Predictions of a model fitted to DFT for materials that may not exist (not simulated directly):

According to ML-r2SCAN meta-GGA, a (0001)-oriented surface of samarium iron boride (Sm₂FeB₃) (P3̄m1, trigonal) has a work function of 3.1 eV.
According to ML-r2SCAN+rVV10, the (10-14) surface of Bi2AsS (R-3m) has a work function of 4.1 eV.
At the ML-r2SCAN meta-GGA level, a (2 2 1)-oriented surface of calcium germanide (Ca₃Ge₂) (P4/mbm, tetragonal) shows a work function of 3.0 eV.
At the ML-r2SCAN meta-GGA level, a (1 1 2)-oriented surface of intermetallic MoRu (P4/mmm, tetragonal) shows a work function of 4.2 eV.
According to ML-r2SCAN meta-GGA, the (301) surface of Ca3Si2 (P4/mbm) has a work function of 2.9 eV.
At the ML-r2SCAN meta-GGA level, a (1 1 1)-oriented surface of intermetallic ZnCuIr (F4̄3m, cubic) shows a work function of 4.8 eV.
According to ML-r2SCAN meta-GGA, the (31-2) surface of Sr8MgAu2 (C2/m) has a work function of 2.7 eV.
At the ML-DFT (PBEsol) level, a (3 1 0)-oriented surface of intermetallic WRu₇ (Cmc2₁, orthorhombic) shows a work function of 4.8 eV.